Estimates, from a fitted model

For each compound: ML-estimated average volume per atom [Å^3]; ML-estimated melting temperature [K]
CsHoHgTe$_3$: 36.5, 1211
MoTb$_4$Br$_4$O: 25.1, 1444
CaAlSnH: 20.8, 975
Sn$_2$Cu$_3$Ga: 17.17, 723
Ag3AlCe: 20.7, 1143
triclinic Se$_2$BBi$_2$Cl$_4$F (P-1, No. 2): 25.5, 583
LuTe$_{0.96}$Se$_{0.04}$F: 22.7, 1664
H$_6$SnCBr$_3$N$_3$: 16.17, 467
LaGa: 27.9, 1420
Sr$_3$Ta$_2$ZnO$_9$: 12.89, 2079
tetragonal SnPS (P4/nmm, No. 129): 22.5, 980
PbSn$_2$S$_3$N$_8$H$_2$: 16.64, 680
SrYbSn$_4$N$_7$: 13.79, 1834
Sm2Ru25P12: 13.83, 1917
Sc$_5$P$_7$Pt$_9$: 15.33, 1640
GaSe0.99S0.01: 24.3, 1218
Sr$_3$Li$_2$B$_6$O$_{13}$: 11.04, 1354
C7H3Br2F2PN3: 14.75, 478
Sr$_4$Sm$_2$Ti$_2$W$_2$S$_{15}$: 22.5, 1506
RbC$_2$S$_2$NO$_4$F$_6$: 15.09, 345
BaNd$_2$PtSe$_6$: 25.8, 1543
ZnS$_4$As$_2$: 22.7, 718
Bi$_{0.82}$Sb$_{0.18}$: 34.6, 583
EuV$_2$ClO$_9$: 14.54, 953
Na5Gd2Sn4: 28.6, 1065
Na3GdZn3P7O22: 12.22, 1261
Gd$_2$AlSi$_2$: 20.8, 1754
HfTa$_2$O$_6$: 11.79, 2313
Au$_2$Te$_9$Pd$_{14}$: 19.05, 1208
HoFeS$_2$O: 16.96, 1511
InAg: 20.2, 666
SrLaMn0.08Fe0.92CuO5.49: 12.13, 1672